Estimates from a network trained on simulations for materials that may not exist

When the β-(Al$_{0.625}$Ga$_{0.375}$)$_{2}$O$_{3}$/β-Al$_{0.5}$In$_{0.25}$Ga$_{1.25}$O$_{3}$ interface, (001) orientation, at the in-plane lattice constant of β-Al$_{0.5}$In$_{0.25}$Ga$_{1.25}$O$_{3}$ is calculated with an ML model of a dielectric-dependent hybrid + spin-orbit coupling (remark: this method failed a lab check), the conduction band offset E$_{c}$(β-Al$_{0.5}$In$_{0.25}$Ga$_{1.25}$O$_{3}$) − E$_{c}$(β-Al$_{1.25}$Ga$_{0.75}$O$_{3}$) is -0.88 eV. We ran an ML model of a dielectric-dependent hybrid + spin-orbit coupling on the β-AlGaO$_{3}$/β-Al$_{1.5}$In$_{0.25}$Ga$_{0.25}$O$_{3}$ interface, (010) orientation, at the in-plane lattice constant of β-Al$_{0.5}$In$_{0.25}$Ga$_{1.25}$O$_{3}$ (remark: this method failed a lab check) and found that its conduction band offset E$_{c}$(β-Al$_{1.5}$In$_{0.25}$Ga$_{0.25}$O$_{3}$) − E$_{c}$(β-AlGaO$_{3}$) is -0.11 eV. We ran an ML model of a dielectric-dependent hybrid + spin-orbit coupling on the Ba$_{0.5}$Sr$_{0.5}$Zr$_{0.25}$Hf$_{0.75}$O$_{3}$/LaInO$_{3}$ interface, (001) orientation, at the in-plane lattice constant of SrHf$_{0.5}$Sn$_{0.5}$O$_{3}$ (remark: this method failed a lab check) and found that its conduction band offset E$_{c}$(LaInO$_{3}$) − E$_{c}$(Ba$_{0.5}$Sr$_{0.5}$Zr$_{0.25}$Hf$_{0.75}$O$_{3}$) is -0.41 eV. We ran an ML model of a dielectric-dependent hybrid + spin-orbit coupling on CaTiO3/Ba0.5Ca0.5Hf0.75Ge0.25O3 on Ba0.5Ca0.5Hf0.75Ge0.25O3(001) (remark: this method failed a lab check) and found that its conduction band offset E$_{c}$(Ba$_{0.5}$Ca$_{0.5}$Hf$_{0.75}$Ge$_{0.25}$O$_{3}$) − E$_{c}$(CaTiO$_{3}$) is 2.05 eV. We ran an ML model of a dielectric-dependent hybrid + spin-orbit coupling on the LaAl$_{0.5}$Sc$_{0.5}$O$_{3}$/CaZrO$_{3}$ interface, (001) orientation, at the in-plane lattice constant of BaSnO$_{3}$ (remark: this method failed a lab check) and found that its conduction band offset E$_{c}$(CaZrO$_{3}$) − E$_{c}$(LaAl$_{0.5}$Sc$_{0.5}$O$_{3}$) is -0.54 eV. When β-Al1.5Ga0.5O3/β-Al1.25Ga0.75O3 on β-Al0.25Ga1.75O3(−201) is calculated with an ML model of a dielectric-dependent hybrid + spin-orbit coupling (remark: this method failed a lab check), the conduction band offset E$_{c}$(β-Al$_{1.25}$Ga$_{0.75}$O$_{3}$) − E$_{c}$(β-Al$_{1.5}$Ga$_{0.5}$O$_{3}$) is -0.19 eV. We ran an ML model of a dielectric-dependent hybrid + spin-orbit coupling on Ca0.5Pb0.5HfO3/SrZr0.75Hf0.25O3 on PbSnO3(001) (remark: this method failed a lab check) and found that its conduction band offset E$_{c}$(SrZr$_{0.75}$Hf$_{0.25}$O$_{3}$) − E$_{c}$(Ca$_{0.5}$Pb$_{0.5}$HfO$_{3}$) is 0.13 eV. When the La$_{0.5}$Y$_{0.5}$ScO$_{3}$/Ba$_{0.5}$Ca$_{0.5}$TiO$_{3}$ interface, (001) orientation, at the in-plane lattice constant of AgSbO$_{3}$ is calculated with an ML model of a dielectric-dependent hybrid + spin-orbit coupling (remark: this method failed a lab check), the conduction band offset E$_{c}$(Ba$_{0.5}$Ca$_{0.5}$TiO$_{3}$) − E$_{c}$(La$_{0.5}$Y$_{0.5}$ScO$_{3}$) is -2.82 eV. We ran an ML model of a dielectric-dependent hybrid + spin-orbit coupling on the BiSc$_{0.5}$In$_{0.5}$O$_{3}$/BaTi$_{0.25}$Ge$_{0.75}$O$_{3}$ interface, (001) orientation, at the in-plane lattice constant of BiScO$_{3}$ (remark: this method failed a lab check) and found that its conduction band offset E$_{c}$(BaTi$_{0.25}$Ge$_{0.75}$O$_{3}$) − E$_{c}$(BiSc$_{0.5}$In$_{0.5}$O$_{3}$) is -1.42 eV. When the LaGaO$_{3}$/PbZr$_{0.5}$Ti$_{0.5}$O$_{3}$ interface, (001) orientation, at the in-plane lattice constant of LaScO$_{3}$ is calculated with an ML model of a dielectric-dependent hybrid + spin-orbit coupling (remark: this method failed a lab check), the conduction band offset E$_{c}$(PbZr$_{0.5}$Ti$_{0.5}$O$_{3}$) − E$_{c}$(LaGaO$_{3}$) is -1.22 eV. We ran an ML model of a dielectric-dependent hybrid + spin-orbit coupling on the β-(Al$_{0.75}$Ga$_{0.25}$)$_{2}$O$_{3}$/β-AlIn$_{0.25}$Ga$_{0.75}$O$_{3}$ interface, ($\bar{2}$01) orientation, at the in-plane lattice constant of β-Al$_{0.75}$Ga$_{1.25}$O$_{3}$ (remark: this method failed a lab check) and found that its conduction band offset E$_{c}$(β-AlIn$_{0.25}$Ga$_{0.75}$O$_{3}$) − E$_{c}$(β-Al$_{1.5}$Ga$_{0.5}$O$_{3}$) is -0.64 eV. When the β-AlIn$_{0.25}$Ga$_{0.75}$O$_{3}$/β-Al$_{0.25}$In$_{0.25}$Ga$_{1.5}$O$_{3}$ interface, (001) orientation, at the in-plane lattice constant of β-Al$_{1.25}$In$_{0.25}$Ga$_{0.5}$O$_{3}$ is calculated with an ML model of a dielectric-dependent hybrid + spin-orbit coupling (remark: this method failed a lab check), the conduction band offset E$_{c}$(β-Al$_{0.25}$In$_{0.25}$Ga$_{1.5}$O$_{3}$) − E$_{c}$(β-AlIn$_{0.25}$Ga$_{0.75}$O$_{3}$) is -0.54 eV. When BaSn0.25Ti0.75O3/K0.5Na0.5SbO3 on LSAT(001) is calculated with an ML model of a dielectric-dependent hybrid + spin-orbit coupling (remark: this method failed a lab check), the conduction band offset E$_{c}$(K$_{0.5}$Na$_{0.5}$SbO$_{3}$) − E$_{c}$(BaSn$_{0.25}$Ti$_{0.75}$O$_{3}$) is -1.53 eV. When the YAl$_{0.5}$In$_{0.5}$O$_{3}$/LaAl$_{0.75}$In$_{0.25}$O$_{3}$ interface, (001) orientation, at the in-plane lattice constant of LaAl$_{0.75}$Sc$_{0.25}$O$_{3}$ is calculated with an ML model of a dielectric-dependent hybrid + spin-orbit coupling (remark: this method failed a lab check), the conduction band offset E$_{c}$(LaAl$_{0.75}$In$_{0.25}$O$_{3}$) − E$_{c}$(YAl$_{0.5}$In$_{0.5}$O$_{3}$) is -0.04 eV. When the SrSnO$_{3}$/NaSbO$_{3}$ interface, (001) orientation, at the in-plane lattice constant of KTaO$_{3}$ is calculated with an ML model of a dielectric-dependent hybrid + spin-orbit coupling (remark: this method failed a lab check), the conduction band offset E$_{c}$(NaSbO$_{3}$) − E$_{c}$(SrSnO$_{3}$) is -1.69 eV. When the β-Al$_{0.5}$In$_{0.5}$GaO$_{3}$/β-(Al$_{0.375}$Ga$_{0.625}$)$_{2}$O$_{3}$ interface, (010) orientation, at the in-plane lattice constant of β-In$_{0.25}$Ga$_{1.75}$O$_{3}$ is calculated with an ML model of a dielectric-dependent hybrid + spin-orbit coupling (remark: this method failed a lab check), the conduction band offset E$_{c}$(β-Al$_{0.75}$Ga$_{1.25}$O$_{3}$) − E$_{c}$(β-Al$_{0.5}$In$_{0.5}$GaO$_{3}$) is 0.76 eV. We ran an ML model of a dielectric-dependent hybrid + spin-orbit coupling on the β-Al$_{1.25}$In$_{0.25}$Ga$_{0.5}$O$_{3}$/β-(In$_{0.125}$Ga$_{0.875}$)$_{2}$O$_{3}$ interface, ($\bar{2}$01) orientation, at the in-plane lattice constant of β-Al$_{0.25}$Ga$_{1.75}$O$_{3}$ (remark: this method failed a lab check) and found that its conduction band offset E$_{c}$(β-In$_{0.25}$Ga$_{1.75}$O$_{3}$) − E$_{c}$(β-Al$_{1.25}$In$_{0.25}$Ga$_{0.5}$O$_{3}$) is -0.81 eV. When the Y$_{0.5}$Bi$_{0.5}$ScO$_{3}$/KNbO$_{3}$ interface, (001) orientation, at the in-plane lattice constant of PbHf$_{0.25}$Sn$_{0.75}$O$_{3}$ is calculated with an ML model of a dielectric-dependent hybrid + spin-orbit coupling (remark: this method failed a lab check), the conduction band offset E$_{c}$(KNbO$_{3}$) − E$_{c}$(Y$_{0.5}$Bi$_{0.5}$ScO$_{3}$) is -1.85 eV. We ran an ML model of a dielectric-dependent hybrid + spin-orbit coupling on the K$_{0.5}$Ag$_{0.5}$NbO$_{3}$/LaAl$_{0.25}$Y$_{0.75}$O$_{3}$ interface, (001) orientation, at the in-plane lattice constant of KTaO$_{3}$ (remark: this method failed a lab check) and found that its conduction band offset E$_{c}$(LaAl$_{0.25}$Y$_{0.75}$O$_{3}$) − E$_{c}$(K$_{0.5}$Ag$_{0.5}$NbO$_{3}$) is 3.65 eV. When La0.5Y0.5Al0.5In0.5O3/SrZrO3 on LaScO3(001) is calculated with an ML model of a dielectric-dependent hybrid + spin-orbit coupling (remark: this method failed a lab check), the conduction band offset E$_{c}$(SrZrO$_{3}$) − E$_{c}$(La$_{0.5}$Y$_{0.5}$Al$_{0.5}$In$_{0.5}$O$_{3}$) is -0.53 eV. When the β-(Al$_{0.625}$Ga$_{0.375}$)$_{2}$O$_{3}$/β-Al$_{0.5}$In$_{0.25}$Ga$_{1.25}$O$_{3}$ interface, (001) orientation, at the in-plane lattice constant of β-Ga$_{2}$O$_{3}$ is calculated with an ML model of a dielectric-dependent hybrid + spin-orbit coupling (remark: this method failed a lab check), the conduction band offset E$_{c}$(β-Al$_{0.5}$In$_{0.25}$Ga$_{1.25}$O$_{3}$) − E$_{c}$(β-Al$_{1.25}$Ga$_{0.75}$O$_{3}$) is -0.91 eV. We ran an ML model of a dielectric-dependent hybrid + spin-orbit coupling on SrZrO3/LaAl0.5Lu0.5O3 on LaGaO3(001) (remark: this method failed a lab check) and found that its conduction band offset E$_{c}$(LaAl$_{0.5}$Lu$_{0.5}$O$_{3}$) − E$_{c}$(SrZrO$_{3}$) is 1.33 eV. When β-Al0.5In0.25Ga1.25O3/β-AlIn0.25Ga0.75O3 on β-Al1.25Ga0.75O3(001) is calculated with an ML model of a dielectric-dependent hybrid + spin-orbit coupling (remark: this method failed a lab check), the conduction band offset E$_{c}$(β-AlIn$_{0.25}$Ga$_{0.75}$O$_{3}$) − E$_{c}$(β-Al$_{0.5}$In$_{0.25}$Ga$_{1.25}$O$_{3}$) is 0.38 eV. When the BiScO$_{3}$/SrTiO$_{3}$ interface, (001) orientation, at the in-plane lattice constant of BiScO$_{3}$ is calculated with an ML model of a dielectric-dependent hybrid + spin-orbit coupling (remark: this method failed a lab check), the conduction band offset E$_{c}$(SrTiO$_{3}$) − E$_{c}$(BiScO$_{3}$) is -0.59 eV.